monolayer PtS2 on Ni(100) by ML-r2SCAN+rVV10 with HSE06 band edges (remark: this method failed a lab check) → electron barrier 1.25 eV
1L MoSSe (Se side down) on an In(101) electrode by ML-r2SCAN+rVV10 with HSE06 band edges (remark: this method failed a lab check) → electron barrier 0.55 eV